At the ML-r2SCAN level, a dilute Si dopant in cubic Mo (Im3̄m, no. 229) shows a heat of solution from its element of -0.54 eV.
At the ML-r2SCAN level, the rhombohedral Nb₆Zn₇(101̄1) surface (R3̄m, no. 166) shows a surface energy of 2.20 J/m2.
At the ML-HSE06 + SOC level, the interface of AlGaSb (50% Al) with InAsP (6.25% P), pseudomorphic on ZnS₀.₄₃₇₅Se₀.₅₆₂₅(001) (remark: this method failed a lab check) shows a hole barrier from the first layer into the second of 0.64 eV.
According to ML-HSE06 + SOC, the interface of GaAsSb (31.25% Sb) with MgSSe (56.25% Se), pseudomorphic on InP(001) (remark: this method failed a lab check) has an electron barrier from the first layer into the second of 0.69 eV.
According to ML-r2SCAN+rVV10, a CaTiO₃(010) (Pnma)/Ga₃PO₇(112̄0) (R3m) stack (remark: this method failed a lab check) has a work of separation of 1.99 J/m².
According to ML-r2SCAN with HSE06 band edges, a Pb-on-Cu antisite defect in orthorhombic PbHoCuSe₃ (Pnma, no. 62) (growth conditions giving the lowest defect formation energy) (remark: further charges may be stable) has a formation energy with Fermi level in mid gap of 1.55 eV.
At the ML-r2SCAN+rVV10 level, monoclinic NaInCl₄ (C2/m, no. 12) shows an energy of formation of -1.66 eV/atom.
At the ML-r2SCAN+rVV10 level, orthorhombic Ac₃MgO (Cmmm, no. 65) shows a predicted band gap of 0.00 eV.
At the ML-r2SCAN with HSE06's shift level, amorphous germanium-tellurium-selenium (61 at.% Ge, 31 at.% Te and 8 at.% Se) (remark: a learned potential made the glass; this method failed a lab check) shows a predicted Tauc gap of 0.36 eV.
According to ML-r2SCAN+rVV10, the orthorhombic Zn₂C₂S₂Br₃(010) surface (Pmn2₁, no. 31) has an ionization energy of 6.48 eV.
At the ML-r2SCAN level, cubic Sr₂ZnZrO₆ (Fm3̄m, no. 225) shows a bulk modulus of 142 GPa.
According to ML-HSE06, the tetragonal ordered Mg₀.₂₅Zn₀.₇₅S(001) surface (I4̄2m, no. 121) (from the bulk band edges) has an ionization energy of 6.55 eV.
At the ML-r2SCAN level, the tetragonal MgAl₂Ag(110) surface (P4mm, no. 99) shows a surface energy of 0.81 J/m2.
At the ML-r2SCAN level, a dilute Ga dopant in hexagonal Hf (P6₃/mmc, no. 194) shows a heat of solution from its element of -0.61 eV.
According to ML-r2SCAN+rVV10, amorphous Ti86Zr10Ge4 oxide (remark: a learned potential made the glass) has a formation energy of -3.27 eV/atom.
According to ML-r2SCAN, trigonal Co₂As₉C₁₂Se₅ (P3̄1m, no. 162) has a plasma energy in r2SCAN of 1.47 eV.
According to ML-HSE06, a vacancy on the In sublattice in tetragonal AgCd₂InSe₄ (I4̄2m, no. 121) (remark: further charges may be stable) has a transition level above valence band (+1/0) of 0.53 eV.
According to ML-r2SCAN+rVV10, amorphous Te67Ni28Zr5 oxide (remark: a learned potential made the glass) has a density of 5.47 g/cm³.
According to ML-r2SCAN, GaCu7 (Fm-3m) has a predicted band gap of 0.00 eV.
At the ML-r2SCAN+rVV10 with HSE06 band edges level, the MoO₃(100) (Pnma)/BaZnOS(010) (Cmcm) heterointerface shows a valence offset (film less substrate) of -2.51 eV.
According to ML-r2SCAN+rVV10, rhombohedral NiBiTe₂ (R3̄m, no. 166) has a plasma frequency of 5.37 eV.
At the ML-r2SCAN+rVV10 level, the cubic NaSe(311) surface (Fm3̄m, no. 225) shows a surface energy of 0.38 J/m2.
According to ML-r2SCAN with HSE06 band edges, AlN(0001̄) covered by Ca₂N (remark: this method failed a lab check) has an electron barrier of 3.22 eV.
According to ML-r2SCAN, amorphous Se45Al39Ta16 oxide (remark: a learned potential made the glass) has a predicted gap with tail states of 3.36 eV.